## I-43m Li3NbO4(110) on Pnma CaZrO3(010), fit 2
ML-r2SCAN+rVV10 results
remark: this method failed a lab check
work of interfacial separation: 1.47 J/m²